Estimates, from a fitted model

For each compound: ML-estimated Young's modulus [GPa]; ML-estimated atomic volume [Å³]; ML-estimated enthalpy of formation ΔH_f [eV/atom]
iron gallium oxide Fe3GaO 230 11.1 -0.64
Fe2.99Ge1.01N0.95 230 10.9 -0.14
Ni3W intermetallic 280 11.9 -0.08
Nb7.05Ti0.95O0.02 90 17.9 -0.05
gadolinium aluminum silicide GdAl1.49Si0.51 (I41/amd, tetragonal) 140 21 -0.66
Ta6.6Mn6.4 intermetallic 300 14.3 -0.17
Ni2CuMn2KO3 100 13.3 -1.21
Zr3SiC2 300 14.8 -1.01
Mo0.53Fe0.47 intermetallic 270 13.3 0.02
Ti0.513Nb0.027Ta0.22V0.24C 490 10.3 -0.82
As0.8B0.2S 21 24 -0.23
TaZrBi intermetallic 140 22 -0.39
CDyOs2Si 230 15.0 -0.53
Ti5SiO2 260 12.8 -1.78
Mg8SiSn3 80 25 -0.26
Nb9.8Fe3.2 intermetallic 220 16.3 -0.06
MgAlMo 170 16.8 -0.13
Hf0.14Nb0.86B2 534 9.1 -0.78
La0.95Sr0.05 intermetallic 34 38 -0.01
samarium barium rhodium oxide Sm2BaRh2O7 (I4/mmm, tetragonal) 170 13.4 -2.57
Dy3Cr2PNb4O20 190 12.0 -3.09
NbCuGe 210 14.8 -0.34
TbGa6Sn6 intermetallic 80 23 -0.20
chromium tantalum iron oxide Cr2TaFeO8 230 10.6 -2.30
chromium oxide Cr2O2 160 10.3 -1.94
Ir0.2Tl0.8Zn2 intermetallic 71 18.6 -0.02
Ce0.98Pr0.02 intermetallic (P63/mmc, hexagonal) 31 33 -0.07
Dy3GaTeMo2O12 120 14.3 -2.73
H9WO4N3 26 9.2 -0.76
EuSiO3 (Pnma) 130 14.1 -3.36
neodymium lanthanum oxide Nd1.95La0.05O3 130 16.0 -3.74
Zr2Ti3N2O3 (Fm-3m, cubic) 300 11.1 -2.53